Surrogate-model predictions

m-HfO2, Hf-site Ag paired with O-site As by estimated HSE06 hybrid DFT (remark: shallow levels aren't counted) → transition level below conduction band (-2/-3) 2.36 eV